Surrogate-model predictions

At the ML-predicted r²SCAN+rVV10 level, Im-3m W(110) on Pnma NiGe(001) shows a work of separation of 3.73 J/m².

According to ML-predicted r²SCAN+rVV10, a Li(110) [Im-3m]/V3Sn(110) [Pm-3n] junction has a work of separation of 2.14 J/m².

According to ML-predicted r²SCAN+rVV10, a Ho(0001) [P63/mmc]/Na(111) [Im-3m] junction has a work of separation of 1.17 J/m².

At the ML-predicted r²SCAN+rVV10 level, a Ta3N5(110) [Cmcm]/BiGaO3(010) [Pcca] junction shows a work of separation of 0.79 J/m².

At the ML-predicted r²SCAN+rVV10 level, P63/mmc WSe2(0001) on F-43m GaSb(110) shows a work of separation of 0.23 J/m².

At the ML-predicted r²SCAN+rVV10 level, a MgAg(110) [Pm-3m]/Co2MnSn(100) [Fm-3m] junction shows a work of separation of 2.78 J/m².

At the ML-predicted r²SCAN+rVV10 level, a ScRh3(100) [Pm-3m]/Ag2O3(010) [Fdd2] junction (remark: this method failed a lab check: work of separation) shows a work of separation of 8.37 J/m².

At the ML-predicted r²SCAN+rVV10 level, Fm-3m InTe(111) on Fd-3m YIr2(111) shows a work of separation of 2.32 J/m².

According to ML-predicted r²SCAN+rVV10, a V2AlC(0001) [P63/mmc]/Ca2AsI(10-11) [R-3m] junction (remark: this method failed a lab check: work of separation) has a work of separation of 1.41 J/m².

At the ML-predicted r²SCAN+rVV10 level, a Li(110) [Im-3m]/KYS2(10-14) [R-3m] junction (remark: this method failed a lab check: work of separation) shows a work of separation of 0.55 J/m².

According to ML-predicted r²SCAN+rVV10, a Bi2Ir2O7(100) [Fd-3m]/W(100) [Im-3m] junction has a work of separation of 4.58 J/m².

According to ML-predicted r²SCAN+rVV10, a Ti2N(210) [P42/mnm]/NbIr3(111) [Pm-3m] junction has a work of separation of 4.6 J/m².

According to ML-predicted r²SCAN+rVV10, the Na(110)–rhombohedral MoB2-structured MoB2(10−14) interface (remark: this method has passed no lab check, and failed one on pairs that react) has a work of separation of 1.59 J/m².

At the ML-predicted r²SCAN+rVV10 level, a Ti5Si3(10-10) [P63/mcm]/Th(110) [Fm-3m] junction shows a work of separation of 2.85 J/m².

At the ML-predicted r²SCAN+rVV10 level, a ThOSe(001) [P4/nmm]/SiC(110) [F-43m] junction shows a work of separation of 0.45 J/m².

According to ML-predicted r²SCAN+rVV10, a SrAg5(0001) [P6/mmm]/Pt3Si(11-1) [C2/m] junction has a work of separation of 2.87 J/m².

According to ML-predicted r²SCAN+rVV10, a ScSb(100) [Fm-3m]/TbAs(100) [Fm-3m] junction has a work of separation of 1.42 J/m².

At the ML-predicted r²SCAN+rVV10 level, F-43m InSb(110) on Pm-3m RbCaF3(100) shows a work of separation of 0.3 J/m².

According to ML-predicted r²SCAN+rVV10, Tl(0001) on YB-ended YB2(11−21) (aluminium diboride structure) (remark: this method has passed no lab check, and failed one on pairs that react) has a work of separation of 1.15 J/m².

According to ML-predicted r²SCAN+rVV10, a Nb2Se(001) [C2/m]/ErAuSn(110) [F-43m] junction (remark: this method failed a lab check: work of separation) has a work of separation of 1.66 J/m².

At the ML-predicted r²SCAN+rVV10 level, Fm-3m ScSb(100) on Fm-3m TaC(100) shows a work of separation of 1.03 J/m².

According to ML-predicted r²SCAN+rVV10, a Ti2GaN(0001) [P63/mmc]/Cu3Au(110) [Pm-3m] junction has a work of separation of 4.07 J/m².

According to ML-predicted r²SCAN+rVV10, a Ta2Se(001) [P4/nmm]/Cu2SiSe3(010) [Cc] junction (remark: this method failed a lab check: work of separation) has a work of separation of 0.35 J/m².

At the ML-predicted r²SCAN+rVV10 level, a CoAl(110) [Pm-3m]/Cu3TaSe4(110) [P-43m] junction (remark: this method failed a lab check: work of separation) shows a work of separation of 1.16 J/m².